Surrogate-model predictions.

Sc3PtZn2 (R-3), (10-14) face by ML-r²SCAN → surface formation energy 1.46 J/m²
ZnAl3O5 (C2/m), (100) face by ML-r²SCAN → surface formation energy 0.66 J/m²